{"formula": "YZn2Ga2", "sg": "I4/mmm", "xc": "ML-r2SCAN", "λ_dip (reflectance) [nm]": 486}
{"formula": "Al₂CaCl₈", "sg": "I4₁/acd, tetragonal", "xc": "ML-r2SCAN", "r2SCAN band gap without spin-orbit coupling [eV]": 6.1}
{"formula": "Zr₄CaO₉", "sg": "P4/n, tetragonal", "xc": "ML-r2SCAN shifted to the HSE06 gap", "index of refraction at 589 nm for light polarized perpendicular to the c-axis": 2.1}
{"formula": "Cu3AuZn2", "sg": "C2/m", "xc": "ML-r2SCAN", "resistivity–mean free path product (ρλ) [×10⁻¹⁶ Ω m²]": 9}